Estimates, from a fitted model

# ML-estimated modulus of rigidity [GPa]
SrSm2Y2Se7: 30
BaZr3Ge4: 55
CsZnF3: 23
Ti6Al0.25Ga0.75SiC4: 130
intermetallic Mg0.3In0.7: 13
ErCr2BPd3: 64
Zr0.7O0.3N0.935: 120
BaMg(GeO3)2: 45